Q: What does ML-HSE06 + SOC give for Zn0.875Cd0.125Se/GaAs0.5625P0.4375 on InP(001) (remark: this method failed a lab check)?
A: The conduction band step from Zn0.875Cd0.125Se to GaAs0.5625P0.4375 is 0.00 eV.